Machine-learning estimates, not calculations

- monoclinic Sr2Ru3O10(10-1) grown on CsCl-type TmTl(100): ML-r²SCAN+rVV10 work of separation 5.73 J/m²
- P6/mmm LaZn5(0001) on Imm2 Cu2SnTe3(121): ML-r²SCAN+rVV10 work of separation 1.66 J/m²
- cubic TiC(100) grown on CrB-type TaB(001): ML-r²SCAN+rVV10 work of separation 3.75 J/m²
- cubic AuZn(110) grown on tetragonal Hf2Si(001): ML-r²SCAN+rVV10 work of separation 3.82 J/m²
- tetragonal MgH2(110) grown on tetragonal CdZnTe2(100) [zincblende (110)]: ML-r²SCAN+rVV10 work of separation 0.69 J/m²
- hexagonal TiB2(0001) grown on rhombohedral Sr2NI(0001): ML-r²SCAN+rVV10 (remark: this method failed a lab check: work of separation) work of separation 0.94 J/m²
- antifluorite Ir2P(110) grown on TaN(11-20) [P-62m]: ML-r²SCAN+rVV10 work of separation 2 J/m²
- skutterudite IrAs3(110) grown on trigonal SiO2(10-11): ML-r²SCAN+rVV10 work of separation 1.4 J/m²
- Fd-3m LiZn(100) on Cmcm SrSn(001): ML-r²SCAN+rVV10 work of separation 1.17 J/m²
- trigonal SiTe2(0001) grown on trigonal Ti2O(01-11): ML-r²SCAN+rVV10 work of separation 2.07 J/m²
- cubic Ba3SnO(100) grown on orthorhombic Sb2S3(100): ML-r²SCAN+rVV10 (remark: this method failed a lab check: work of separation) work of separation 1.58 J/m²
- C2/m Ni3Sn4(001) on Pm-3m LuMg(110): ML-r²SCAN+rVV10 work of separation 2.59 J/m²
- Fd-3m ZrMo2(111) on P63/mmc Hf(0001): ML-r²SCAN+rVV10 work of separation 5.72 J/m²
- tetragonal Ta5Si3(110) grown on hexagonal Pd2Ge(11-21): ML-r²SCAN+rVV10 work of separation 3.88 J/m²
- orthorhombic Ag3Sn(001) grown on ZrSi2-type HfGe2(001): ML-r²SCAN+rVV10 work of separation 1.54 J/m²
- Im-3m Cr(110) on Fm-3m CoSi2(110): ML-r²SCAN+rVV10 work of separation 4.08 J/m²
- Y(0001)/ZrO2(−111) (baddeleyite type): ML-r²SCAN+rVV10 (remark: this method failed a lab check: a work of adhesion's change between two substrates) work of separation 1.96 J/m²
- fcc Au(100) grown on orthorhombic BaH2(001): ML-r²SCAN+rVV10 (remark: this method failed a lab check: work of separation) work of separation 1.26 J/m²
- P4/nmm Ta2Se(001) on Fm-3m Yb(110): ML-r²SCAN+rVV10 work of separation 1.06 J/m²
- body-centered tetragonal In(110) grown on orthorhombic Ag3PS4(100): ML-r²SCAN+rVV10 (remark: this method failed a lab check: work of separation) work of separation 0.8 J/m²
- orthorhombic Pb3O4(100) grown on cubic Cs2PtCl6(110): ML-r²SCAN+rVV10 work of separation 0.33 J/m²
- rhombohedral KDyS2(10-14) grown on cubic GaSb(110): ML-r²SCAN+rVV10 work of separation 0.43 J/m²
- trigonal SiO2(01-11) grown on cubic CsAu(110): ML-r²SCAN+rVV10 work of separation 1.1 J/m²
- anti-ThCr2Si2-type Gd2BiO2(001) grown on tetragonal MoSi2(001): ML-r²SCAN+rVV10 work of separation 2.57 J/m²
- RuAl(110)/SiC(11−20) (4H type): ML-r²SCAN+rVV10 (remark: this method failed its lab check) work of separation 3.56 J/m²
- Pnma ZrGe(010) on Fm-3m GeTe(110): ML-r²SCAN+rVV10 (remark: this method failed a lab check: work of separation) work of separation 1.62 J/m²
- C49 ZrSi2(021) grown on hexagonal LiPd(10-11): ML-r²SCAN+rVV10 work of separation 2.66 J/m²
- trigonal Ta2C(0001) grown on hexagonal ZnO(0001)A: ML-r²SCAN+rVV10 (remark: this method failed a lab check: work of separation) work of separation 4.28 J/m²
- TaN(10-10) [P-62m] grown on cubic TiRu(100): ML-r²SCAN+rVV10 work of separation 4.5 J/m²
- cubic V3Ge(100) grown on tetragonal NbAs(001): ML-r²SCAN+rVV10 work of separation 4.93 J/m²
- Cmcm HfGe2(010) on P-3m1 SnS2(0001): ML-r²SCAN+rVV10 (remark: this method failed a lab check: work of separation) work of separation 1.68 J/m²
- cubic Li2Se(110) grown on rhombohedral KErS2(10-14): ML-r²SCAN+rVV10 work of separation 0.6 J/m²